Machine-learning estimates, not calculations

{"formula": "Os(0001)/Mo2N(100) stack", "xc": "ML-estimated r2SCAN+rVV10", "remark": "this method has passed no lab check, and failed one on pairs that react", "ideal work of separation (W_sep) [J/m2]": 4.39}
{"formula": "Nb3Au(100) [Pm-3n] on a Cs2PbCl6(100) [Fm-3m] substrate", "xc": "ML-estimated r2SCAN+rVV10", "remark": "this method failed a lab check: work of separation", "separation work [J/m2]": 2.06}
{"formula": "SiO2(001) [I-42d] on a SrS(100) [Fm-3m] substrate", "xc": "ML-estimated r2SCAN+rVV10", "separation work [J/m2]": 1.22}
{"formula": "P63/mmc Cd(0001) on R-3m RbLaO2(10-14)", "xc": "ML-estimated r2SCAN+rVV10", "remark": "this method failed a lab check: work of separation", "separation work [J/m2]": 0.59}
{"formula": "Au(110) [Fm-3m] on a RhSi(110) [P213] substrate", "xc": "ML-estimated r2SCAN+rVV10", "separation work [J/m2]": 2.48}
{"formula": "MgAl2Se4(0001) [R-3m] on a GaAs(100) [F-43m] substrate", "xc": "ML-estimated r2SCAN+rVV10", "separation work [J/m2]": 0.22}
{"formula": "P-3m1 Sc2C(0001) on Fd-3m CoCr2O4(111)", "xc": "ML-estimated r2SCAN+rVV10", "remark": "this method failed a lab check: work of separation", "separation work [J/m2]": 3.23}
{"formula": "NbAu2(10-10) [P6/mmm] on a MoP(10-11) [P-6m2] substrate", "xc": "ML-estimated r2SCAN+rVV10", "separation work [J/m2]": 4.33}
{"formula": "Ta(110) on TaC(110) (rock salt structure)", "xc": "ML-estimated r2SCAN+rVV10", "remark": "this method has passed no lab check, and failed one on pairs that react", "ideal work of separation (W_sep) [J/m2]": 5.34}
{"formula": "LiO(10-10) [P63/mmc] on an AuI(001) [P42/ncm] substrate", "xc": "ML-estimated r2SCAN+rVV10", "separation work [J/m2]": 0.28}
{"formula": "Pd3B(001) [Pnma] on a LaFeO3(100) [Pnma] substrate", "xc": "ML-estimated r2SCAN+rVV10", "remark": "this method failed a lab check: work of separation", "separation work [J/m2]": 1.8}
{"formula": "Ir(001)/B-terminated W2B(001) stack", "xc": "ML-estimated r2SCAN+rVV10", "remark": "this method has passed no lab check, and failed one on pairs that react", "ideal work of separation (W_sep) [J/m2]": 5.27}
{"formula": "P63mc AlN(11-20) on F-43m VFeSb(100)", "xc": "ML-estimated r2SCAN+rVV10", "separation work [J/m2]": 1.53}
{"formula": "Pm-3m TmAu(110) on P42/mnm IrO2(110)", "xc": "ML-estimated r2SCAN+rVV10", "separation work [J/m2]": 4}
{"formula": "Pnma YAlO3(100) on Pca21 HfO2(110)", "xc": "ML-estimated r2SCAN+rVV10", "separation work [J/m2]": 2.85}
{"formula": "Cu2ZnSnS4(100) [I-4] on a K3AuO(100) [Pm-3m] substrate", "xc": "ML-estimated r2SCAN+rVV10", "separation work [J/m2]": 1.22}
{"formula": "P6/mmm NdGa2(10-11) on I4/mmm TiAl3(112)", "xc": "ML-estimated r2SCAN+rVV10", "separation work [J/m2]": 2.31}
{"formula": "PtSi(011) [Pnma] on a Po(100) [Pm-3m] substrate", "xc": "ML-estimated r2SCAN+rVV10", "separation work [J/m2]": 1.08}
{"formula": "Ce(111)/Sn-terminated Zr2SnC(0001) stack", "xc": "ML-estimated r2SCAN+rVV10", "remark": "this method has passed no lab check, and failed one on pairs that react", "ideal work of separation (W_sep) [J/m2]": 2.8}
{"formula": "RuB2(100) [Pmmn] on a RhSi(110) [P213] substrate", "xc": "ML-estimated r2SCAN+rVV10", "separation work [J/m2]": 2.99}
{"formula": "Sr(001) on ZrO2(210) (polar orthorhombic hafnia structure)", "xc": "ML-estimated r2SCAN+rVV10", "remark": "this method failed a lab check: a work of adhesion's change between two substrates", "ideal work of separation (W_sep) [J/m2]": 1.33}
{"formula": "Cu2MgSiS4(010) [Pmn21] on a RuP2(001) [Pnnm] substrate", "xc": "ML-estimated r2SCAN+rVV10", "separation work [J/m2]": 1.22}
{"formula": "FeAl6(100) [Cmcm] on a ZnSe2(110) [Pa-3] substrate", "xc": "ML-estimated r2SCAN+rVV10", "remark": "this method failed a lab check: work of separation", "separation work [J/m2]": 2.03}
{"formula": "Cu6Sn5(001) [C2/c] on a GeS(001) [Pnma] substrate", "xc": "ML-estimated r2SCAN+rVV10", "remark": "this method failed a lab check: work of separation", "separation work [J/m2]": 0.79}